These calculated values have been blurred a little, so none is exact

We ran approximate HSE06 on the V_Hf-H_i complex in monoclinic HfO2 (remark: the host may rearrange around v_Hf–H_i(+1); the host may rearrange around v_Hf–H_i(0)) and found that its position of the +1/0 level above the VBM is 1.33 eV. When the La-on-Al substitution directly beside an extra H atom between lattice sites in α-Al2O3 is calculated with approximate HSE06, the transition level above valence band (+2/+1) is 0.3 eV.